Estimates for ideal, clean interfaces

I4/m Nb5Te4(110) on Fd-3m LuRh2(100)
functional: estimated r2SCAN+rVV10
work of separation (WoS): 1.89 J/m²

tetragonal V₈N(110) deposited on tetragonal SrS₂(001)
functional: estimated r2SCAN+rVV10
remark: this method failed a lab check: work of separation
work of separation (WoS): 3.68 J/m²

tetragonal Ca₄Sb₂O(001) deposited on cubic LiH(100)
functional: estimated r2SCAN+rVV10
work of separation (WoS): 0.38 J/m²

Fm-3m YSe(100) on Pnnm PtGe2(110)
functional: estimated r2SCAN+rVV10
work of separation (WoS): 1.57 J/m²

cubic Ta(110) deposited on tetragonal Pb₂ZrTiO₆(110) [perovskite (100)]
functional: estimated r2SCAN+rVV10
remark: this method failed a lab check: work of separation
work of separation (WoS): 2.31 J/m²

P-3m1 ZrTe2(0001) on P63/mmc Na3Sb(10-10)
functional: estimated r2SCAN+rVV10
remark: this method failed a lab check: work of separation
work of separation (WoS): 0.43 J/m²

hexagonal V₂GaC(0001) deposited on orthorhombic Ca₂SnO₄(010)
functional: estimated r2SCAN+rVV10
remark: this method failed a lab check: work of separation
work of separation (WoS): 4.16 J/m²

cubic SrCl₂(111) deposited on trigonal GeO₂(101̄0)
functional: estimated r2SCAN+rVV10
work of separation (WoS): 1.1 J/m²